{"formula": "tetragonal CaAu2O4", "sg": "I41/a", "xc": "ML-r2SCANh", "high-frequency dielectric constant": 5.56}
{"formula": "rhombohedral DyB6Pb3O10F7", "sg": "R3c", "case": "for T = 300 K", "xc": "ML-r2SCAN+rVV10", "isotopically pure κ_ph [W/(m·K)]": 1.22}
{"formula": "β-Al0.25In0.25Ga1.5O3/β-Al1.5In0.25Ga0.25O3 heterostructure on β-Al0.5Ga1.5O3(010)", "xc": "an ML model of a dielectric-dependent hybrid+SOC", "remark": "this method failed a lab check", "conduction band offset ΔE_c (positive if lower in the first layer) [eV]": 1.01}
{"formula": "cubic ZnInBi", "sg": "F-43m", "xc": "ML-r2SCAN+rVV10", "predicted VBM–CBM gap [eV]": 0.00}